Estimates, from a fitted model

Table. ML-estimated static dielectric constant.
LuLiO₂ | 12.8
GdP₄HO₁₂ | 6.1
Ba5Ho8Fe4O21 | 19.7
MnTe₂O₅Br | 12.4
Ba₁.₈Fe₀.₂YbNbCe₀.₀₁₈O₆.₀₃₆ | 33.7
Fe2.92Ga0.06O4 | 22.4
NiSr₂BaGe₂O₈ | 11.3
Zr3SnO8 | 22.2
K₂CeAs₂O₈ | 8.8
Rb₂NaMg₂H₅C₄O₁₄ | 6.2
Ti₁.₉₄V₀.₀₆O₃ (space group R3̄c) | 23.3
Fe₃LuSr₄O₁₀ | 18.3
RhYO₃ (space group Pnma) | 14.1
SnSrGe₃O₉ | 8.7
NiCu₃Ti₄CaS₁₃ | 39.9
NbSmSr₂O₆ | 30.4
Ge0.2Si0.8O2 | 5.1
CrH₆C₃O₉ | 4.52
Sr₅Ta₃.₅₆Nb₀.₄₄O₁₅ | 34.1
MnO₆TaTm | 22.8
BeCrGeO₅H | 8.1
CaSiGe₃O₉ | 9.1
Li₃.₁₂PTe₀.₂O₃.₈ | 6.4
SrH₂O₂ | 8.1
Ba3Ta3FeO12 (space group R-3) | 28.9
Mg₂Sb₀.₇As₀.₃N₃ | 9.3
Ca₀.₂₁₅Fe₀.₄₅₇₂Y₀.₃₀₄₈Te (space group Fm3̄m) | 19.9
Sr₂CaMo₀.₈S₀.₂O₆ | 17.5
fluorine (F) | 2.82
TaVEuO₆ (space group Pnma) | 29.0
Ti₄Sr₃CaO₁₂ | 357